Surrogate-model predictions for known or invented materials:

ML-r2SCAN meta-GGA run on EuBr3·6H2O (space group P2/c) finished: m_h* = 6.7 m_0
ML-r2SCAN+rVV10 with HSE06 band edges run on ThTe(100) on top of CaSnF6(01-12) (remark: this method failed a lab check) finished: electron injection barrier = 0.52 eV
ML-r2SCAN meta-GGA run on SbSi2 (space group I4/mmm), (001) surface finished: surface energy γ = 0.32 J/m^2
ML-r2SCAN with HSE06 band edges run on TiNi2Ga/Ge(001) contact (remark: this method failed a lab check) finished: electron injection barrier = 0.42 eV
ML-r2SCAN+rVV10 run on In3Ga9Bi16Ru4 (space group Cm) finished: modulus of rigidity (G) = 24.4 GPa
ML-r2SCAN meta-GGA run on La2NbAg (space group Pnma) finished: electron-phonon resistivity at 300 K = 210 micro-ohm cm
ML-HSE06 hybrid DFT run on C8H12ClN3O3S (space group P2_1) finished: predicted energy band gap = 4.28 eV
ML-GW (G0W0@HSE06) run on NaSnO2 (space group C2/m) finished: predicted energy band gap = 3.92 eV
ML-r2SCAN+rVV10 run on bilayer SbO(OH) (remark: this method failed a lab check) finished: interfacial work of separation = 0.456 J/m^2
ML-r2SCAN+rVV10 with HSE06 band edges run on Pd(001) on TiO2(101) (rutile type) finished: electron injection barrier = 0.85 eV
ML-r2SCAN meta-GGA run on Cu2ZrO3 (space group R-3m) finished: m_h* = 3.7 m_0
ML-r2SCAN meta-GGA run on Al2GeSe4 (space group P-3m1), (01-11) surface, from the bulk band edges finished: valence band maximum below the vacuum level = 5.08 eV
ML-r2SCAN meta-GGA run on Ca2Ti6N (space group P21/c), (010) surface finished: surface energy γ = 1.23 J/m^2
ML-r2SCAN+rVV10 run on amorphous GeAsSb (atomic ratio Ge:As:Sb = 21:26:53) (remark: a learned potential made the glass) finished: density (d) = 5.75 g/cc
ML-r2SCAN+rVV10 run on CuHgGe2N4 (space group Pc) finished: K_0 = 175 GPa
ML-r2SCAN meta-GGA run on Ti2V5BN5 (space group P1) finished: E_form = -1.38 eV per atom